Estimates for ideal, clean interfaces

{"compound": "R-3m Y2C(0001) on I4/mmm In(110)", "method": "surrogate r2SCAN+rVV10", "work of separation per unit area [J/m2]": 2.23}
{"compound": "film of YRh2(111) on Lu(0001)", "method": "surrogate r2SCAN+rVV10", "work of separation per unit area [J/m2]": 3.41}
{"compound": "film of IrO2(101) on CaMg2As2(10-11)", "method": "surrogate r2SCAN+rVV10", "remark": "this method failed a lab check: work of separation", "work of separation per unit area [J/m2]": 1.61}
{"compound": "CuZn(110) on top of ilmenite-structured ZnTiO3(0001)", "method": "surrogate r2SCAN+rVV10", "remark": "this method failed a lab check: a work of adhesion's change between two substrates", "interface separation energy [J/m2]": 1.02}
{"compound": "film of HfSiS(001) on 4H SiC(11-20)", "method": "surrogate r2SCAN+rVV10", "remark": "this method failed a lab check: work of separation", "work of separation per unit area [J/m2]": 0.32}
{"compound": "film of Pt2Si3(10-10) on KMgF3(100)", "method": "surrogate r2SCAN+rVV10", "remark": "this method failed a lab check: work of separation", "work of separation per unit area [J/m2]": 0.6}
{"compound": "film of SrNb4O6(001) on AuZn(100)", "method": "surrogate r2SCAN+rVV10", "work of separation per unit area [J/m2]": 1.35}
{"compound": "film of TiW(110) [bcc (110)] on ZrN(100)", "method": "surrogate r2SCAN+rVV10", "work of separation per unit area [J/m2]": 2.7}
{"compound": "film of NiGe(011) on Ti(0001)", "method": "surrogate r2SCAN+rVV10", "work of separation per unit area [J/m2]": 3.76}
{"compound": "P4/mmm TiAl(001) on Pnma TiB(210)", "method": "surrogate r2SCAN+rVV10", "work of separation per unit area [J/m2]": 4.15}
{"compound": "Fm-3m Ir(110) on Fm-3m LiBr(100)", "method": "surrogate r2SCAN+rVV10", "remark": "this method failed a lab check: work of separation", "work of separation per unit area [J/m2]": 0.99}
{"compound": "film of RuAl(111) on Ho2O2Se(01-11)", "method": "surrogate r2SCAN+rVV10", "remark": "this method failed a lab check: work of separation", "work of separation per unit area [J/m2]": 1.86}
{"compound": "film of NbB2(10-11) on TiN(100)", "method": "surrogate r2SCAN+rVV10", "work of separation per unit area [J/m2]": 1.92}
{"compound": "film of SrPd5(10-10) on LiGa(111)", "method": "surrogate r2SCAN+rVV10", "work of separation per unit area [J/m2]": 2.71}
{"compound": "film of LaTe(100) on Mo3Ge(100)", "method": "surrogate r2SCAN+rVV10", "work of separation per unit area [J/m2]": 1.97}
{"compound": "film of VB(010) on InBi(001)", "method": "surrogate r2SCAN+rVV10", "work of separation per unit area [J/m2]": 2.49}
{"compound": "film of Bi2Sn2O7(110) on Te(10-10)", "method": "surrogate r2SCAN+rVV10", "work of separation per unit area [J/m2]": 0.25}
{"compound": "Fm-3m Au(111) on R-3m RbErO2(10-14)", "method": "surrogate r2SCAN+rVV10", "remark": "this method failed a lab check: work of separation", "work of separation per unit area [J/m2]": 0.77}
{"compound": "film of IrF3(10-14) on AlAsO4(01-12)", "method": "surrogate r2SCAN+rVV10", "work of separation per unit area [J/m2]": 1.95}
{"compound": "film of KCl(110) on GaBO3(10-11)", "method": "surrogate r2SCAN+rVV10", "work of separation per unit area [J/m2]": 0.44}
{"compound": "film of YRh2(100) on TbAs(100)", "method": "surrogate r2SCAN+rVV10", "work of separation per unit area [J/m2]": 2.32}
{"compound": "film of RuAl(100) on Bi2Ru2O7(111)", "method": "surrogate r2SCAN+rVV10", "work of separation per unit area [J/m2]": 3.19}
{"compound": "film of Ti2O(01-11) on K3As(0001)", "method": "surrogate r2SCAN+rVV10", "remark": "this method failed a lab check: work of separation", "work of separation per unit area [J/m2]": 0.78}
{"compound": "film of Cu(100) on Ca(110)", "method": "surrogate r2SCAN+rVV10", "work of separation per unit area [J/m2]": 1.89}